# Estimates from a network trained on simulations for known or invented materials

Crystal, Method, Remark, Work of separation [J/m²]
CoB(110) [Pnma] grown on ZrO2(100) [Pca21], ML-r2SCAN+rVV10, this method failed a lab check, 1.84
"Fm-3m Ca(111) on P63/mmc Nb4AlC3(0001), fit 2", ML-r2SCAN+rVV10, this method failed a lab check, 2.28
Te3SeO8(001) [P-1] grown on SiO2(01-11) [P3221], ML-r2SCAN+rVV10, this method failed a lab check, 1.13
Ni2Si(100) [Pnma] grown on YScO3(001) [Pnma], ML-r2SCAN+rVV10, this method failed a lab check, 2.10
MoC(10-10) [P-6m2] grown on TlErS2(0001) [R-3m], ML-r2SCAN+rVV10, this method failed a lab check, 0.39
"Pm-3m ScRh3(110) on F-43m BeSe(111)A, fit 2", ML-r2SCAN+rVV10, this method failed a lab check, 2.21
TaB2(10-11) [P6/mmm] grown on HfO2(111) [Fm-3m], ML-r2SCAN+rVV10, this method failed a lab check, 1.25
V8N(100) [P42/mnm] grown on GaF3(01-12) [R-3c], ML-r2SCAN+rVV10, this method failed a lab check, 2.36
TiSi2(001) [Fddd] grown on PdS2(0001) [P-3m1], ML-r2SCAN+rVV10, this method failed a lab check, 1.71
Mg2Sn(110) [Fm-3m] grown on Sm2O2Se(01-11) [P-3m1], ML-r2SCAN+rVV10, this method failed a lab check, 0.68
VN(100) [Fm-3m] grown on CaGeN2(001) [I-42d], ML-r2SCAN+rVV10, this method failed a lab check, 1.86
CaF2(110) [Fm-3m] grown on Ag2BaGeS4(100) [I-42m], ML-r2SCAN+rVV10, this method failed a lab check, 0.35
"HoRh(110) [Pm-3m] grown on TiRu(110) [Pm-3m], fit 3", ML-r2SCAN+rVV10, this method failed a lab check, 3.80
Ag2ZnSiS4(010) [Pc] grown on Mg2Sn(111) [Fm-3m], ML-r2SCAN+rVV10, this method failed a lab check, 0.64
WC(11-20) [P-6m2] grown on TaN(100) [Fm-3m], ML-r2SCAN+rVV10, this method failed a lab check, 4.18
WC(10-10) [P-6m2] grown on PdGe(011) [Pnma], ML-r2SCAN+rVV10, this method failed a lab check, 2.35
MoSe2(0001) [P63/mmc] grown on NbRh3(111) [Pm-3m], ML-r2SCAN+rVV10, this method failed a lab check, 1.60
Ni3N(0001) [P6322] grown on InGaZnO4(11-20) [R3m], ML-r2SCAN+rVV10, this method failed a lab check, 1.90
"TiTc(100) [Pm-3m] grown on CuGaSe2(101) [I-42d], fit 2", ML-r2SCAN+rVV10, this method failed a lab check, 2.83
Cr5B3(112) [I4/mcm] grown on InSn(010) [Cmcm], ML-r2SCAN+rVV10, this method failed a lab check, 3.01
"ZnWO4(010) [P2/c] grown on HfO2(110) [Fm-3m], fit 2", ML-r2SCAN+rVV10, this method failed a lab check, 1.55
TaN(10-11) [P-62m] grown on ZnSe(111)A [F-43m], ML-r2SCAN+rVV10, this method failed a lab check, 1.27
"NdS(100) [Fm-3m] grown on BaMg2As2(10-11) [P-3m1], fit 2", ML-r2SCAN+rVV10, this method failed a lab check, 0.70
Fm-3m Pt(100) on P4mm BaTiO3(110), ML-r2SCAN+rVV10, this method failed a lab check, 1.41